ML estimates for known or invented materials

| Crystal | Space group | Theory | Remark | Result |
|---|---|---|---|---|
| amorphous (In2O3)0.693(GeO2)0.246(Ga2O3)0.061 | - | ML-r²SCAN+rVV10 | a learned potential made the glass | material density 6.47 g/cm^3 |
| tetragonal ZnIn2Se4(100)/cubic LiI(100) junction | - | ML-r²SCAN+rVV10 | this method failed a lab check | W_sep 0.14 J/m^2 |
| K3As2I6Cl3 | P-3m1 | ML-r²SCAN+rVV10 | - | conduction-band effective mass 0.34 m₀ |
| cubic YB12(110)/cubic Li2S(111) | - | ML-r²SCAN+rVV10 with HSE06 band edges | this method failed a lab check | n-type Schottky barrier 1.99 eV |